Surrogate-model predictions

wurtzite AlN, B on Al's site next to Fe on Al's site by estimated HSE06 (remark: shallow levels aren't counted) → energy of the +1/0 transition above the valence band top 0.71 eV
corundum (Al2O3), S at a site normally held by O adjacent to substitutional Zr on the Al site by ML-predicted HSE06 → binding energy for all-neutral constituents 0.31 eV
zinc-blende GaAs, mobile interstitial C, q = +2 by surrogate r2SCAN → migration barrier 1.03 eV
beta-Si3N4, single Ga atom replacing Si with a single P atom replacing N as its nearest neighbour by ML-predicted HSE06 (remark: shallow levels aren't counted) → ε(+1/0) − E_V 1.47 eV
zinc-blende ZnS, Te substituting S and migrating via a S vacancy, q = +2 by ML-predicted r2SCAN → diffusion barrier 2.09 eV
ZnTe [F-43m], interstitial H with charge -1, zinc-blende by ML-predicted HSE06 → energy barrier for diffusion (excluding formation) 0.87 eV
β-Ga2O3, one As atom in place of a host O atom directly beside the Si-on-Ga substitution by ML-estimated HSE06 (remark: shallow levels aren't counted) → energy of the +4/+2 transition above the valence band top 1.32 eV
monoclinic hafnium oxide [P2₁/c], lanthanum substituting for hafnium adjacent to a vanadium interstitial defect by ML-estimated HSE06 → binding energy of the complex (energy released on pairing) for La_Hf¹⁻ + vanadiumᵢ⁰ -> (La_Hf-vanadiumᵢ)¹⁻ 0.36 eV